Estimates, from a fitted model

For each compound: ML-estimated energy gap [electronvolts]; ML-estimated polycrystalline bulk modulus [GPa]; ML-estimated volume per atom [Å³]; ML-estimated thermal conductivity [W/mK]
As₀.₉₂V₀.₁₈₄Sb₀.₇₃₆O₄, 2.88 47.3 13.91 3.21
Y6Al2GeS14, 2.69 71 21.1 1.36
Hg₀.₇Se₀.₃, 0.73 34.0 25.8 1.79
Cmmm FeVMo₂O₈, 1.02 144 11.64 3.73
Hf₀.₀₁Zr₀.₉₉Se₂, 1.13 35.7 25.1 5.8
Ag₆AsS₅Br, 1.39 43.7 21.6 0.236
Ag₃S₀.₇₅Se₀.₂₅Br, 1.04 45.2 22.2 0.245
Rb₀.₉₈K₀.₀₂Er₂AsS₇, 2.45 33.4 24.6 0.94
Ho₄Te₃Se₄, 1.01 52 28.3 1.67
KNdCoTe₃, 0.73 22.9 31.8 0.97
P1̄ Cd₂AuI₇, 2.00 13.6 38.7 0.463
Cl2O, 2.77 8.8 22.5 2.39
F4̄3m Hg₀.₄Zn₀.₆Se, 0.94 58 24.8 1.15
Ag₂In₂Si₀.₉₇Sn₀.₀₃Se₆, 1.72 36.5 25.5 0.60
Bi2Se2.2S0.8, 0.41 42.2 27.6 0.92
BaZn₂P₃N₇, 4.04 134 12.09 4.47
Nd(GaTe₂)₃, 0.73 36.0 30.7 0.81
Cr₁.₁₅Ga₀.₈₅O₃, 3.13 213 9.97 6.8
Ba2Sb2S3O2, 2.40 34.0 24.5 1.13
MoTe₄Br₀.₉₂Si₀.₀₈, 0.68 23.9 30.5 1.21
Y0.16Gd1.84O3, 5.55 136 15.65 4.07
K₁.₂₅Na₃.₇₅GeAs₃, 1.24 24.2 26.4 1.04
SrBaEr₂O₅, 4.88 114 15.71 1.47
Pnma SrDy₁.₈La₀.₂S₄, 2.84 68 24.3 1.51
C2/m As₂Se₂.₂₅S₀.₇₅, 1.70 20.7 24.4 1.12
Cs₄Ba(PbI₄)₃, 2.16 11.7 47.3 0.245
Pr3WO6I3, 2.67 63 20.0 1.22
CeSe0.97S0.03I, 2.41 37.3 32.4 0.98
CrFe₀.₉₅Y₀.₀₅Ta₂O₆, 1.16 181 11.24 2.64
Cu₀.₅Mg₀.₅N₂O₆, 3.33 19.6 13.08 2.29
Ge₀.₀₉Pb₀.₉₁Se₀.₉S₀.₁, 0.28 48.8 28.1 0.91
FeSe₂BrO₅, 2.20 30.3 16.26 2.71